| Formula | Symmetry | Case | Theory | Remark | Result |
|---|---|---|---|---|---|
| LaC6 | R-3m | - | ML-DFT-r2SCAN | without LO-TO splitting | highest-frequency Γ mode without LO–TO splitting 1484 cm^-1 |
| P-3m1 Hf2N2S(01-11) on Fm-3m CaSe(100) | - | - | ML-r2SCAN+rVV10 with HSE06 band edges | - | valence band offset (Hf2N2S relative to CaSe) 0.24 eV |
| tetragonal V5RhAu4 | #123 | - | ML-DFT-r2SCAN | - | estimated band gap 0.00 eV |
| Y4AlN3 | P63/mmc | (21-30) surface | ML-r2SCAN+rVV10 | - | surface energy 1.56 J/m2 |
| Fm-3m SrSe(100) on Fm-3m ZrO2(110) | - | - | ML-r2SCAN+rVV10 | this method failed a lab check | W_sep 0.79 J/m2 |
| ZrSi contact to CdSe(000-1) | - | - | ML-DFT-r2SCAN | - | interface energy per unit area -0.15 J/m2 |
| LaAl0.75Sc0.25O3/BaSnO3 heterojunction, (001) orientation, at the in-plane lattice constant of Ba0.5Pb0.5HfO3 | - | - | an ML model of a dielectric-dependent hybrid+SOC | this method failed a lab check | conduction band offset (BaSnO3 relative to LaAl0.75Sc0.25O3) -3.21 eV |
| IrAl3 | P63/mmc | neutral Ir vacancy, Ir-rich | ML-DFT-r2SCAN | - | formation energy 3.69 eV |
| Mo2B contact to AlGaN2(000-1) | - | - | ML-r2SCAN with HSE06 band edges | this method failed a lab check | Schottky barrier Φ_n 1.38 eV |
| triclinic Ba2NdMoO6 | #2 | - | ML-r2SCAN+U | - | CBM effective mass 0.91 mₑ |
| tetragonal Sc3IrCu2 | #123 | - | ML-DFT-r2SCAN | - | estimated band gap 0.00 eV |
| orthorhombic YGe3(021)/hexagonal ZnO(11-20) interface | - | - | ML-r2SCAN+rVV10 | this method failed a lab check | W_sep 1.40 J/m2 |
| Cd0.25Mg0.75S0.875Se0.125/Si0.78125Ge0.21875 on Si0.5Ge0.5(001) | - | - | ML-HSE06+SOC | this method failed a lab check | valence band offset (Cd0.25Mg0.75S0.875Se0.125 relative to Si0.78125Ge0.21875) -1.87 eV |
| trigonal CaCd2Sb2(10-11)/TiO2(100) [P4_2/mnm] heterostructure | - | - | ML-r2SCAN+rVV10 with HSE06 band edges | - | valence band offset (CaCd2Sb2 relative to TiO2) 3.29 eV |
| SrIr2In2 | I4/mmm | (112) surface | ML-r2SCAN+rVV10 | - | workfunction 4.06 eV |
| In0.0625Al0.25Ga0.6875As/In0.1875Al0.8125As0.1875Sb0.8125 heterojunction, (001) orientation, at the in-plane lattice constant of AlSb | - | - | ML-HSE06+SOC | this method failed a lab check | conduction band offset (In0.1875Al0.8125As0.1875Sb0.8125 relative to In0.0625Al0.25Ga0.6875As) 1.09 eV |
| Ba2ZnCdSi2Se8 | P-1 | Si and Zn on each other's sites, charge: 0 | ML-DFT-r2SCAN | - | antisite pair formation energy (nearby sites) 1.42 eV |
| As2S3 | P21/c | F on S's site | ML-r2SCAN+rVV10 with HSE06 band edges | further charges may be stable | trap level E_t − E_v (0/+1) 1.30 eV |
| cubic CaMgLiSn | #216 | - | ML-DFT-HSE06 | - | estimated band gap 0.00 eV |
| amorphous Si67Hf23La10 oxide | - | - | ML-DFT-r2SCAN | a learned potential made the glass | static relative permittivity 7.6 |
| monoclinic Li3TaO4(001)/orthorhombic KCuO2(010) interface | - | - | ML-r2SCAN+rVV10 | this method failed a lab check | W_sep 0.45 J/m2 |
| monoclinic K4OsO4 | #12 | - | ML-HSE06+D3 | - | estimated band gap 2.27 eV |
| monoclinic Na6I5Br | #12 | - | ML-r2SCAN+rVV10 | - | elastic shear modulus 10.9 GPa |
| Ag(100)–single-layer PbI2 interface | - | - | ML-r2SCAN+rVV10 with HSE06 band edges | this method failed a lab check | Schottky barrier Φ_n -0.25 eV |